Estimated by a model fitted to DFT

1. monoclinic HfO2, 1NN complex of Nb on the Hf sublattice with the Mo-on-Hf substitution: surrogate HSE06 (remark: shallow levels aren't counted) ε(-1/-2) referenced to the valence band edge 4.8 eV
2. 4H-SiC, nearest-neighbour configuration of the Ge_Si substitutional defect and a single Cr interstitial: ML-estimated HSE06 defect-pair binding energy for Ge_Si(0) + Cr_i(+1) → Ge_Si–Cr_i(+1) -0.03 eV